# Surrogate-model predictions for possibly hypothetical materials (not calculations)

ML-r²SCAN gives the (10-1) facet of Li₃SbO₄ (space group #13) an E_vac − E_VBM of 6.35 eV. ML-r²SCAN gives the (10-10) facet of Hf₂Zr₂C (space group #164) a workfunction of 3.44 eV. ML-r²SCAN predicts that the (001) facet of SnKO₃ (space group #2) has an E_vac − E_VBM of 3.91 eV. ML-r2SCAN+rVV10 with HSE06 band edges gives the Cu₃Au(111)–Ti-terminated CaTiO₃(010) interface a Schottky barrier Φn of 0.48 eV. ML-r2SCAN+rVV10 predicts that monolayer PtS2 on VSe2 has an unrelaxed work of separation W_sep of 0.30 J/m2. ML-HSE06 gives ZrK₂TeO₆ (space group #3) an estimated energy band gap of 4.33 eV. ML-r2SCAN+rVV10 with HSE06 band edges predicts that tetragonal AgInS₂(110) on an orthorhombic MgTi₂O₅(110) substrate, fit 2 has a valence band lineup (AgInS₂ measured from MgTi₂O₅) of 2.21 eV. ML-HSE06 predicts that amorphous Ge–As–Se (5 at.% Ge, 39 at.% As and 56 at.% Se) (remark: a learned potential made the glass) has an estimated band gap excluding tail states of 2.21 eV. ML-r2SCAN+rVV10 predicts that a neutral missing tellurium atom in BeNa₂SiTe₄ (space group #82) (under tellurium-rich conditions) has a formation energy E_f of 2.02 eV. ML-DD-RSH-CAM predicts that antisite zinc on the selenium sublattice in ZnMgSe₂ (space group #33) (remark: further charges may be stable) has a trap level Et − Ev (+/0) of 2.52 eV. ML-r²SCAN gives the (101) surface of AgAl3Si2 (space group Pbcn) a workfunction of 4.29 eV. ML-r²SCAN gives ScLi₂LaO₄ (space group #164) a hole effective mass mp* of 2.26 m_0. ML-r2SCAN+rVV10 gives Cu₅Y₃BaSiS₁₀ (space group #1) a shear modulus μ of 31.8 GPa. ML-r²SCAN predicts that amorphous Cu–Fe–P (61 at.% Cu, 24 at.% Fe and 15 at.% P) (remark: a learned potential made the glass) has a mass density ρm of 7.90 g/cm3. ML-r2SCAN+rVV10 with HSE06 band edges gives P63/m Ti3Se4(10-10) on Pnma SrCaSi(001), fit 2 (remark: this method failed a lab check) a Schottky barrier Φn of 0.54 eV. ML-HSE06 predicts that S vacancy in CaS (space group Fm-3m) (remark: further charges may be stable) has a trap level Et − Ev (+/0) of 2.73 eV.